LuCu2La (space group Fm-3m) | ML-r2SCAN | shear modulus G 27.7 GPa
AlBH4 (space group F-43m) | ML-r2SCAN | shear modulus G 14.4 GPa
Ge2TeSe2 (space group Cc) | ML-r²SCAN+rVV10 | shear modulus G 6.1 GPa
Ga3Ni8Ti (space group Pm) | ML-r2SCAN | shear modulus G 71 GPa